# Properties predicted by machine learning for possibly hypothetical materials (not first-principles results)

rhombohedral Mg2Ir3Ge (#166), (10-17) facet | an ML model of the study of adsorption in HSE06+D4 (starting from r2SCAN's structures) | adsorption energy of H by HSE06+D4: -0.92 eV
Bi12HfO20 (I23), neutral Bi vacancy, Bi-rich | ML-r²SCAN | formation energy: 5.45 eV
monoclinic AuAlSe4 (#12) | ML-r2SCAN+rVV10 | estimated band gap: 0.06 eV
VB3O4(OH)2 (P-1) | ML-r²SCAN | electronic permittivity: 3.04
monoclinic La4Sn4As3IrSe3 (#10) | ML-r2SCAN+rVV10 | bulk modulus: 73 GPa
chromium (111) [Im-3m]/zinc thioaluminate (110) [Fd-3m] Schottky contact | ML-r2SCAN+rVV10 with HSE06 band edges (remark: this method failed a lab check) | electron barrier: 0.96 eV
barium stannate (100) [Pm-3m]/barium tritelluride (001) [P-42_1m] stack | ML-r2SCAN+rVV10 with HSE06 band edges | valence offset (film less substrate): -0.80 eV
In0.9375Al0.0625As0.5625P0.4375–In0.875Ga0.125P heterointerface (substrate: InAs0.3125P0.6875(001)) | ML-HSE06 + SOC (remark: this method failed a lab check) | electron barrier from the first layer into the second: 0.18 eV
LaAlO3/CaHf0.25Sn0.75O3 on BaZr0.75Ti0.25O3(001) | an ML model of a dielectric-dependent hybrid + SOC (remark: this method failed a lab check) | hole barrier from the first layer into the second: 0.75 eV
Ba4YMn2ZnPt9 (Cm), (021) surface | ML-r²SCAN | surface energy: 0.92 J/m²
HfZrS6 in bilayer form | ML-r2SCAN+rVV10 (remark: this method failed a lab check) | work of separation: 0.325 J/m²
tetragonal NiCoAl5 (#123) | ML-r²SCAN | bulk modulus: 130 GPa